This document contains no calculations or measurements, only machine-learned estimates of what each named method would give. Some random noise has been added.

With ML-estimated DFT (r2SCAN), the segregation energy per dopant atom for tellurium at a site normally held by Ge at an interface site in the Cd/Ge(100) stack (remark: an idealized interface) is -2.2 eV.
ML-estimated r2SCAN+rVV10 puts the relaxed separation work (lower of the values for leaving the impurity on the film or on the substrate) for the Rh(001)/B-terminated NbB2(0001) junction incorporating 5.2e14 fluorine atoms per square centimetre (remark: this method has passed no lab check, and failed one on pairs that react) at about 1.9 J m-2.
System: a substitutional Ge impurity at the Mo site adjacent to a S vacancy defect in molybdenite (MoS₂) (P6₃/mmc); functional: ML-estimated hybrid DFT (HSE06); binding energy of the complex for neutral pair from neutral constituents (energy cost of separating the pair): 2.2 eV.
The work of separation for Au(111) bonded to W2C(111) with carbon at a dose of 6.1e14 cm^-2 in between (remark: this method has passed no lab check, and failed one on pairs that react), according to ML-estimated r2SCAN+rVV10, is about 1.84 J m-2.
For the Be2P2V cluster in diamond cubic Si (Fd-3m), the ML-estimated hybrid DFT (HSE06) total complex binding energy (summed formation energies of the neutral constituents minus that of the neutral cluster) is about 6.5 eV.
The predicted segregation energy per atom (most stable interface position minus a position inside the semiconductor) for boron on the Si sublattice at the boundary between Si(110) and a film of TaNi2Ga (remark: an idealized interface), using ML-estimated DFT (r2SCAN), is -0.4 eV.
Within ML-estimated hybrid DFT (HSE06), the pair binding energy (positive = bound) for neutral pair from neutral constituents for Ag on Cd's site next to interstitial Al in zinc-blende CdTe (F-43m) comes to 2.0 eV.
Method: ML-estimated hybrid DFT (HSE06); property: neutral complex binding energy; structure: the first-neighbour pair formed by one tantalum atom adsorbed on the sheet and substitutional lithium on the Mo site in MoSe2 monolayer; value: 5.6 eV.
When nitrogen at an interstitial site where ScGe meets Ge(111) (remark: an idealized interface) is treated with ML-estimated DFT (r2SCAN), the interface segregation energy is about -2.7 eV.
